Surrogate-model predictions

Fd-3m YNi2(111) on Pnma MgB4(100) by ML-r2SCAN+rVV10 (remark: this method failed a lab check: work of separation) -> interface separation energy 3.2 J m-2
PZT 50/50 (100) [perovskite (110)] on a barium stannate (110) substrate by ML-r2SCAN+rVV10 -> interface separation energy 3 J m-2